Estimated by a model fitted to DFT

4H-SiC, N_C substitutional defect and the Ag_Si substitutional defect side by side
functional: ML-estimated HSE06
remark: shallow levels aren't counted
thermodynamic charge transition level (-1/-2) from the valence band: 1.95 eV

monoclinic HfO2, manganese replacing a hafnium atom next to scandium at a hafnium site
functional: ML-predicted HSE06
remark: shallow levels aren't counted
position of the 0/-1 level above the VBM: 1.35 eV